# A fitted model's guesses for possibly hypothetical materials (not calculations)

We ran ML-r2SCAN+rVV10 with HSE06 band edges on Ge (110) with a SrSn (010) overlayer, lattice match 3 (remark: this method failed a lab check) and found that its electron injection barrier is 0.83 eV. When P6/mmm NdGa2(10-11) on P41212 TeO2(100), fit 2 is calculated with ML-r2SCAN+rVV10 with HSE06 band edges (remark: this method failed a lab check; 4f levels left out), the electron injection barrier is 1.39 eV. When K2PtS2 (001) with a ZrSiSe (001) overlayer is calculated with ML-r2SCAN+rVV10 with HSE06 band edges (remark: this method failed a lab check), the electron injection barrier is 1.97 eV. When ferroelectric orthorhombic ZrO2 (110) with a Mo (100) overlayer is calculated with ML-r2SCAN+rVV10 with HSE06 band edges (remark: this method failed a lab check), the electron injection barrier is 1.44 eV. We ran ML-r2SCAN+rVV10 with HSE06 band edges on NiSi3P4 (100) with a Pd (100) overlayer (remark: this method failed a lab check) and found that its electron injection barrier is 0.58 eV. When P63/mmc NiSb(10-10) on Pnma SrZrO3(001) is calculated with ML-r2SCAN+rVV10 with HSE06 band edges (remark: this method failed a lab check), the electron injection barrier is 1.72 eV. We ran ML-r2SCAN+rVV10 with HSE06 band edges on SrAu2O4 (100) with an YGe (001) overlayer (remark: this method failed a lab check) and found that its electron injection barrier is 0.88 eV. We ran ML-r2SCAN+rVV10 with HSE06 band edges on TiO2 (112) [I41/amd] with a La10Si8O3 (10-10) overlayer (remark: this method failed a lab check) and found that its electron injection barrier is 0.17 eV. We ran ML-r2SCAN+rVV10 with HSE06 band edges on RbIO3 (11-20) with a NiB (010) overlayer (remark: this method failed a lab check) and found that its electron injection barrier is 0.98 eV. When SrS (100) with a TaIr3 (111) overlayer is calculated with ML-r2SCAN+rVV10 with HSE06 band edges (remark: this method failed a lab check), the electron injection barrier is 0.69 eV. When YOF (0001) with a Sr (10-10) overlayer is calculated with ML-r2SCAN+rVV10 with HSE06 band edges (remark: this method failed a lab check), the electron injection barrier is 0.85 eV. We ran ML-r2SCAN+rVV10 with HSE06 band edges on Im-3m V(100) on Pm-3m CsBr(110) (remark: this method failed a lab check) and found that its electron injection barrier is 1.08 eV. We ran ML-r2SCAN+rVV10 with HSE06 band edges on ZnSiO3 (100) with a Co2FeAl (111) overlayer (remark: this method failed a lab check) and found that its electron injection barrier is 1.55 eV. When InF3 (0001) with a Dy (10-11) overlayer is calculated with ML-r2SCAN+rVV10 with HSE06 band edges (remark: this method failed a lab check; 4f levels left out), the electron injection barrier is -0.03 eV. When PrSF (001) with an AuSn (10-10) overlayer is calculated with ML-r2SCAN+rVV10 with HSE06 band edges (remark: this method failed a lab check; 4f levels left out), the electron injection barrier is -0.12 eV. When SnS2 (0001) with a PdGe (101) overlayer is calculated with ML-r2SCAN+rVV10 with HSE06 band edges (remark: this method failed a lab check), the electron injection barrier is 0.38 eV.